Learned estimates of DFT results for known or invented materials (not simulated directly):

bilayer YTe3 by ML-r2SCAN+rVV10 (remark: this method failed a lab check) → interfacial work of separation 0.380 J/m2